Properties predicted by machine learning for possibly hypothetical materials:

ML-r²SCAN gives orthorhombic Sr4Cr3InMoAu3 (Pmm2) a bulk modulus of 48.7 GPa.